Surrogate-model predictions

CoAl(110) on Pd-ended PdCoO2(0001) (delafossite structure)
functional: ML-estimated r2SCAN+rVV10
remark: this method has passed no lab check, and failed one on pairs that react
ideal work of separation: 5.02 J m⁻²

orthorhombic Mo2C(101) grown on tetragonal TiAlN2(001) [rock salt (100)]
functional: ML-estimated r2SCAN+rVV10
ideal work of separation: 4.04 J m⁻²

monoclinic HfZrO4(102) [ferroelectric hafnia (210)] grown on rhombohedral CaCO3(10-11)
functional: ML-estimated r2SCAN+rVV10
ideal work of separation: 1.55 J m⁻²

hexagonal LaGa2(0001) grown on hexagonal YB2(11-20)
functional: ML-estimated r2SCAN+rVV10
ideal work of separation: 2.59 J m⁻²

hexagonal Ta4AlC3(0001) grown on C40 NbGe2(10-10)
functional: ML-estimated r2SCAN+rVV10
ideal work of separation: 3.94 J m⁻²

tetragonal K2MgH4(001) grown on half-Heusler ZrCoBi(110)
functional: ML-estimated r2SCAN+rVV10
ideal work of separation: 0.45 J m⁻²

Cmcm ScSi(001) on Pbcm CaNb2O4(010)
functional: ML-estimated r2SCAN+rVV10
remark: this method failed a lab check: work of separation
ideal work of separation: 0.97 J m⁻²

V(110) on TiSi-ended Ti5Si3(0001) (Mn5Si3 structure)
functional: ML-estimated r2SCAN+rVV10
remark: this method has passed no lab check, and failed one on pairs that react
ideal work of separation: 4.47 J m⁻²

P6/mmm ScB2(11-20) on Cmce Bi2TeO6(010)
functional: ML-estimated r2SCAN+rVV10
remark: this method failed a lab check: work of separation
ideal work of separation: 4.15 J m⁻²

Zn(0001) on N-terminated Ta2N(11−21)
functional: ML-estimated r2SCAN+rVV10
remark: this method has passed no lab check, and failed one on pairs that react
ideal work of separation: 1.36 J m⁻²

Ce(111) on Li3PO4(010)
functional: ML-estimated r2SCAN+rVV10
remark: this method failed a lab check: a work of adhesion's change between two substrates
ideal work of separation: 0.82 J m⁻²

cubic YSb(100) grown on CsCl-type HoHg(110)
functional: ML-estimated r2SCAN+rVV10
ideal work of separation: 1.43 J m⁻²

Cmcm BaPd(010) on P-3m1 MgCl2(0001)
functional: ML-estimated r2SCAN+rVV10
remark: this method failed a lab check: work of separation
ideal work of separation: 0.28 J m⁻²

C15 MgCu2(110) grown on rhombohedral RbLuS2(10-14)
functional: ML-estimated r2SCAN+rVV10
remark: this method failed a lab check: work of separation
ideal work of separation: 1.04 J m⁻²

I4/mmm PbF4(001) on Pm-3m UO3(100)
functional: ML-estimated r2SCAN+rVV10
ideal work of separation: 0.61 J m⁻²

Pbca PdSe2(001) on P-3m1 CaCd2As2(10-11)
functional: ML-estimated r2SCAN+rVV10
ideal work of separation: 0.53 J m⁻²